Values estimated by a neural network for possibly hypothetical materials

formula & symmetry & case & theory & remark & result \\
\hline
La2Al2Sn & P4/mbm & (301) surface & ML-DFT (r2SCAN) & - & surface energy γ 0.94 J/m² \\
Tb2ZnS4 & Pnma, no. 62 & - & ML-DFT (r2SCAN) & - & conduction-band effective mass 0.74 m_0 \\
InSbSi2Te6 & R3, no. 146 & - & ML-hybrid DFT (HSE06) & - & optical dielectric constant 12.1 \\
CsCaInO3 & Cmcm, no. 63 & (131) facet & ML-DFT (r2SCAN) & - & ionization potential (IP) 4.09 eV \\
graphite/1L phosphorene & - & - & ML-r²SCAN+rVV10 with HSE06 band edges & this method failed a lab check & n-type Schottky barrier 0.74 eV \\
Lu3CuO5 & P-6m2, no. 187 & - & ML-DFT (r2SCAN) & - & optical dielectric constant 4.32 \\
amorphous In2O3–ZnO–Ga2O3–SnO2 (43.8 mol% In2O3, 25 mol% ZnO, 12.5 mol% Ga2O3, 18.8 mol% SnO2) & - & - & ML-r²SCAN+rVV10 & a learned potential made the glass & density (d) 6.47 g/cm³ \\
amorphous Sb52Te26Ta22 oxide & - & - & ML-r²SCAN+rVV10 & a learned potential made the glass & elastic modulus 71 GPa \\